Machine-learning estimates, not calculations

formula, theory, remark, work of separation [J/m²]
R-3m Bi4Se3(0001) on P6/mmm TaB2(10-11), ML-r2SCAN+rVV10, -, 0.76
hexagonal Cd(10-10) on tetragonal BaTiO3(110), ML-r2SCAN+rVV10, this method failed a lab check: work of separation, 0.75
cubic AlAs(100) on cubic BaTe(100), ML-r2SCAN+rVV10, -, 0.72
R-3 YI3(0001) on R-3m YOF(01-12), ML-r2SCAN+rVV10, -, 0.25
tetragonal TaMoN(001) on hexagonal CaP(10-10), ML-r2SCAN+rVV10, this method failed a lab check: work of separation, 1.44
tetragonal Ta2Ni(211) on rhombohedral NaLuS2(10-14), ML-r2SCAN+rVV10, this method failed a lab check: work of separation, 1.7
RuAl(110)/NiSi2(110) stack, ML-r2SCAN+rVV10, "this method has passed no lab check, and failed one on pairs that react", 4.12
hexagonal Mg(10-10) on hexagonal CdS(10-10), ML-r2SCAN+rVV10, this method failed a lab check: work of separation, 0.89